A fitted model's guesses for real and hypothetical materials

ML-r2SCAN meta-GGA run on Mg2IrIn in P4/mmm, #123 finished: lowest bulk plasmon energy = 13.1 eV
ML-r2SCAN+rVV10 run on Zr2GaBiHf in Pmmn, #59 finished: lowest bulk plasmon energy = 16.6 eV
ML-r2SCAN meta-GGA run on Sr2PtIrAs2 in Pmmm, #47 finished: lowest bulk plasmon energy = 13.8 eV
ML-r2SCAN meta-GGA run on Fe3Cu12NiTe12S4 in P-43m, #215 finished: lowest bulk plasmon energy = 16.8 eV